These notes report only estimates from a machine-learned model of what the named methods would give, not calculations or measurements. Some random noise has been added.

In the ML-r²SCAN description of sulfur substituting for Si at an interface site in the a-Al$_2$Mg$_2$O$_5$/Si(100) stack (remark: an idealized interface; a learned potential made the glass), the interface segregation energy is -1.3 eV.
For one chlorine atom in an interstitial position in the interfacial region of NbCr$_2$/Si(111) (remark: an idealized interface), the ML-r²SCAN interface segregation energy (referenced to the dopant inside the semiconductor, negative if the best interface site attracts it) is about -3.2 eV.
For the interfacial segregation energy for the carbon interstitial at the boundary between Si(111) and a film of MgPd (remark: an idealized interface), the ML-r²SCAN value is -1.68 eV.
With exchange and correlation described by ML-r²SCAN, the best-site segregation energy (interface minus semiconductor interior) for a single germanium atom replacing Si located at the Si(110)/La boundary (remark: an idealized interface) is about -0.03 eV.
In the case of one scandium atom in an interstitial position at the Ta$_2$Si/Si(100) interface (remark: an idealized interface), the segregation energy per dopant atom from ML-r²SCAN is -1.5 eV.
Next is an interface between Sb (arsenic type) and SiGe(110) containing interstitial copper (remark: an idealized interface), where ML-r²SCAN puts the segregation energy (dopant energy at the best interface site minus that inside the semiconductor) at -1.5 eV.
The ML-r²SCAN result for the interfacial dopant segregation energy of a single zirconium interstitial at the interface of Ge(111) with an overlayer of MoAl$_5$ (relaxed from COD 1522874) (remark: an idealized interface) is about -2.3 eV.
Entry for a substitutional carbon atom at the Mo$_3$Ge/Si(110) interface (remark: an idealized interface): ML-r²SCAN solute segregation energy (energy with the dopant at its preferred interface site less that with it in the semiconductor) = -0.1 eV.
What does ML-r²SCAN give for the interface segregation energy of oxygen at an interstitial site placed at the ScIr$_2$-on-SiGe(110) interface (remark: an idealized interface)? -1.18 eV.
